Machine-learning estimates, not calculations

When the potassium–vacancy pair moving on the nickel sublattice in NiSi₂ (nickel disilicide) (space group #225) (fluorite-type) is calculated with ML-estimated r2SCAN meta-GGA, the migration barrier is 3.16 eV.
We ran surrogate HSE06 hybrid DFT on a carbon interstitial paired with a gallium interstitial (Cᵢ–Gaᵢ) in monoclinic gallia and found that its association energy (Fermi level at the host's own trapped hole's level, positive means attraction) is -1.49 eV.
We ran ML-HSE06 hybrid DFT on Cl migration by the vacancy mechanism in MgO (space group Fm-3m) (rock-salt, on O's site, paired with a vacancy of O, charge -1) and found that its migration barrier is 5 eV.
We ran estimated HSE06 hybrid DFT on Crᵢ migration in AlN (aluminium nitride) (q=+2) and found that its migration barrier is 2.38 eV.
When Asᵢ migration in ZrO₂ (zirconium oxide) (space group #137) (tetragonal, q=-1) is calculated with ML-HSE06 hybrid DFT, the migration barrier is 0.99 eV.
When nitrogen-site chlorine paired with a chromium interstitial (Cl_N–Crᵢ) in GaN (gallium(III) nitride) is calculated with surrogate HSE06 hybrid DFT, the association energy (Cl_N•• + Crᵢ•• → (Cl_N–Crᵢ)••••, positive means attraction) is -1.86 eV.
We ran ML-predicted HSE06 hybrid DFT on Reᵢ migration in BeO (beryllia) (space group #186) (wurtzite, q=+2) and found that its migration barrier is 1.87 eV.
We ran ML-estimated r2SCAN meta-GGA on Niᵢ migration in ZnO (zinc(II) oxide) (q=0) and found that its migration barrier is 0.71 eV.
When silicon-site gallium paired with silicon-site tin (Ga_Si–Sn_Si) in 4H-carborundum (space group #186) is calculated with estimated HSE06 hybrid DFT, the association energy (Ga_Si× + Sn_Si× → (Ga_Si–Sn_Si)×, positive means attraction) is 0 eV.
We ran ML-estimated r2SCAN meta-GGA on the silver–vacancy pair moving on the silicon sublattice in CoSi₂ (cobalt disilicide) (space group #225) (fluorite-type) and found that its migration barrier is 1.79 eV.
When Fe migration by the vacancy mechanism in Sc2O3 (space group Ia-3) (bixbyite, on Sc's site, paired with a vacancy of Sc, charge -3) is calculated with ML-r2SCAN meta-GGA, the migration barrier is 2.2 eV.
When arsenic-site fluorine paired with arsenic-site tellurium (F_As–Te_As) in AlAs (aluminium arsenide) is calculated with ML-HSE06 hybrid DFT, the association energy (F_As× + Te_As• → (F_As–Te_As)•, positive means attraction) is 0.64 eV.
We ran ML-estimated HSE06 hybrid DFT on silicon-site boron paired with hafnium-site beryllium (B_Si–Be_Hf) in HfSiO₄ (hafnium orthosilicate) (space group #141) and found that its association energy (B_Si× + Be_Hf× → (B_Si–Be_Hf)×, positive means attraction) is 1.51 eV.
We ran estimated HSE06 hybrid DFT on a potassium interstitial paired with an oxygen interstitial (Kᵢ–Oᵢ) in Si (elemental silicon) and found that its association energy (Kᵢ• + Oᵢ× → (Kᵢ–Oᵢ)•, positive means attraction) is 0.38 eV.
We ran estimated HSE06 hybrid DFT on hafnium-site tin paired with a nitrogen interstitial (Sn_Hf–Nᵢ) in monoclinic hafnium dioxide (remark: shallow levels aren't counted) and found that its charge-state transition level (-3/-5) referenced to the VBM is 5.12 eV.
When a complex of boron substituting for zinc and fluorine at an interstitial site in IGZO (space group P2/m) (ordered alloy phase) is calculated with estimated HSE06 hybrid DFT, the association energy (B_Zn• + Fᵢ× → (B_Zn–Fᵢ)•, positive means attraction) is 0.67 eV.
When silicon-site boron paired with a chromium interstitial (B_Si–Crᵢ) in β-trisilicon tetranitride is calculated with surrogate HSE06 hybrid DFT, the association energy (B_Si× + Crᵢ•• → (B_Si–Crᵢ)••, positive means attraction) is 2.34 eV.
We ran estimated r2SCAN meta-GGA on Gaᵢ migration in In₂O₃ (indium sesquioxide) (space group #206) (bixbyite, q=+1) and found that its migration barrier is 1.09 eV.
When zinc-site arsenic paired with zinc-site cadmium (As_Zn–Cd_Zn) in ZnSe (zinc(II) selenide) is calculated with ML-estimated HSE06 hybrid DFT, the association energy (As_Zn× + Cd_Zn× → (As_Zn–Cd_Zn)×, positive means attraction) is 0.17 eV.
When lanthanum-site silver paired with lanthanum-site carbon (Ag_La–C_La) in hexagonal lanthanum(III) oxide is calculated with estimated HSE06 hybrid DFT, the association energy (Ag_La′′ + C_La• → (Ag_La–C_La)′, positive means attraction) is 0.76 eV.
When gallium-site hafnium paired with a vacancy on the gallium sublattice (Hf_Ga–V_Ga) in CuAu-I ordered In₀.₅Ga₀.₅As (ordered alloy) is calculated with ML-estimated HSE06 hybrid DFT (remark: shallow levels aren't counted), the charge-state transition level (0/-1) under the CBM is 0.56 eV.
We ran ML-estimated HSE06 hybrid DFT on tungsten-site cadmium paired with a carbon interstitial (Cd_W–Cᵢ) in tungstenite (tungsten disulphide) (space group #194) and found that its association energy (Cd_W′ + Cᵢ• → (Cd_W–Cᵢ)×, positive means attraction) is 2.51 eV.
We ran surrogate HSE06 hybrid DFT on aluminum-site carbon paired with a sodium interstitial (C_Al–Naᵢ) in α-aluminium oxide (remark: shallow levels aren't counted) and found that its charge-state transition level (-3/-4) referenced to the VBM is 6.96 eV.
We ran ML-r2SCAN meta-GGA on C migration by the vacancy mechanism in ZrSiO4 (space group I41/amd) (zircon-type, on O's site, paired with a vacancy of O, charge -2) and found that its migration barrier is 3.87 eV.